Machine-learning estimates, not calculations

α-quartz O2Si (space group P3221), Li interstitial complexed with Al replacing Si by ML-predicted HSE06 -> binding energy of the complex for Al_Si^{0} + Li_i^{+} -> (Al_Si–Li_i)^{+} (energy released on pairing) 0.27 eV
baddeleyite-type HfO2, H interstitial complexed with Li replacing Hf by ML-predicted HSE06 -> binding energy of the complex for Li_Hf^{3-} + H_i^{-} -> (Li_Hf–H_i)^{4-} (energy released on pairing) -0.28 eV
alpha-Al2O3 (space group R-3c), Hf on Al's site next to K on Al's site by ML-HSE06 -> binding energy of the complex for Hf_Al^{-} + K_Al^{2-} -> (Hf_Al–K_Al)^{3-} (energy released on pairing) -0.08 eV
wurtzite AlN (space group P63mc), Ta on Al's site next to Zn on Al's site by surrogate HSE06 -> binding energy of the complex for neutral pair from neutral constituents (energy released on pairing) 4.17 eV
fluorite CaF2, Br replacing F complexed with Be replacing Ca by estimated HSE06 -> binding energy of the complex for Be_Ca^{0} + Br_F^{0} -> (Be_Ca–Br_F)^{0} (energy released on pairing) 1.5 eV
h-BN, Se replacing N complexed with Lu replacing B by surrogate HSE06 -> binding energy of the complex for Lu_B^{2+} + Se_N^{+} -> (Lu_B–Se_N)^{3+} (energy released on pairing) 0.05 eV
2H-MoS2 (space group P63/mmc), Be interstitial complexed with a Mo vacancy by estimated HSE06 -> binding energy of the complex for V_Mo^{2-} + Be_i^{2+} -> (V_Mo–Be_i)^{0} (energy released on pairing) 2.85 eV
rock-salt MgO, N replacing O complexed with Li replacing Mg by estimated HSE06 -> binding energy of the complex for Li_Mg^{-} + N_O^{3+} -> (Li_Mg–N_O)^{2+} (energy released on pairing) 2.45 eV
C (space group Fd-3m), Li interstitial complexed with a vacancy by ML-predicted HSE06 -> binding energy of the complex for V_C^{2-} + Li_i^{0} -> (V_C–Li_i)^{2-} (energy released on pairing) 6.71 eV
Cu2O (space group Pn-3m), N replacing O complexed with Cl replacing O by ML-predicted HSE06 -> binding energy of the complex for Cl_O^{+} + N_O^{-} -> (Cl_O–N_O)^{0} (energy released on pairing) 0.49 eV
HfO4Si (space group I41/amd), O vacancy complexed with Mn replacing Si by surrogate HSE06 -> binding energy of the complex for neutral pair from neutral constituents (energy released on pairing) 2.84 eV
zinc-blende GeSi, Pd replacing Ge complexed with Bi replacing Si, ordered alloy by surrogate HSE06 -> binding energy of the complex for Bi_Si^{+} + Pd_Ge^{0} -> (Bi_Si–Pd_Ge)^{+} (energy released on pairing) 0.42 eV